Estimated by a model fitted to DFT

Crystal & Symmetry & System & Functional & Remark & Result \\
\hline
m-hafnium(IV) oxide & - & P$_{O}$–Ag$_{Hf}$ complex & ML-predicted DFT-HSE06 & shallow levels aren't counted & transition level ε(+4/+6) measured from the VBM 0.72 eV \\
4H-SiC & P63mc & Be on Si's site next to Sb on Si's site & ML-estimated DFT-HSE06 & - & association energy for Fermi level at the conduction band minimum (energy cost of separating the pair) 1.03 eV \\
Si (elemental silicon) & - & Pd$_{Si}$–B$_{Si}$ complex & surrogate DFT-HSE06 & - & association energy for (B$_{Si}$-Pd$_{Si}$)$^{•}$ formed from B$_{Si}$′ + Pd$_{Si}^{••}$ (energy cost of separating the pair) 0.71 eV \\
rhombohedral yttrium oxide fluoride & - & N hopping between interstitial positions, singly negative & ML-estimated DFT-r2SCAN & - & migration barrier 1.54 eV \\
MgO (magnesium monoxide) & - & Cl$_{i}$–V$_{O}$ complex & estimated DFT-HSE06 & - & association energy for (V$_{O}$-Cl$_{i}$)$^{••}$ formed from V$_{O}^{•}$ + Cl$_{i}^{•}$ (energy cost of separating the pair) 1.13 eV \\
bixbyite diindium trioxide & - & Na$_{i}$–V$_{O}$ complex & ML-predicted DFT-HSE06 & - & association energy for (V$_{O}$-Na$_{i}$)$^{•••}$ formed from V$_{O}^{••}$ + Na$_{i}^{•}$ (energy cost of separating the pair) -0.65 eV \\
rutile germanium(IV) oxide & - & C hopping between interstitial positions, doubly positive & ML-DFT-r2SCAN & - & migration barrier 1.54 eV \\
molybdenite (moly disulfide) & P6$_{3}$/mmc, no. 194 & Mn$_{i}$–V$_{S}$ complex & ML-estimated DFT-HSE06 & - & association energy for neutral defects (energy cost of separating the pair) 2.99 eV \\